| Compound | Symmetry | Case | Method | Remark | Result |
|---|---|---|---|---|---|
| Ca/AlSb(001) Schottky junction | - | - | ML-DFT (r2SCAN) | - | interfacial energy -2.43 J/m^2 |
| RbKSn₂Sb₂ (rubidium potassium tin antimonide) | P3m1 | - | ML-r2SCAN and r2SCAN+rVV10 | - | high-frequency relative permittivity 10.1 |
| CuNb2SiO8 | I-4m2 | (100) surface | ML-DFT (r2SCAN) | - | ionisation energy 7.34 eV |
| largely disordered AgZr on top of ZrO₂ | - | - | ML-DFT (r2SCAN) | a learned potential made the glass | rigid work of separation 3.47 J/m^2 |
| Sr₅PbP₂ (strontium lead phosphide) | I4/mcm | pair of Pb_P and P_Pb antisite defects, charge: 0 | ML-DFT (r2SCAN) | - | close anti-site pair energy 0.96 eV |
| Er₃Bi₃AsPO₁₄ | P6₃ | - | ML-hybrid DFT (HSE06) | 4f levels left out | predicted electronic band gap 4.51 eV |
| KBaYGe2O7 | P21/c | - | ML-DFT (r2SCAN) | - | m_h 7.0 m0 |
| Hf-terminated orthorhombic perovskite-structured SrHfO₃(101) covered by Ir(111) | - | - | ML-r2SCAN+rVV10 | this method failed a lab check | interface separation energy 1.58 J/m^2 |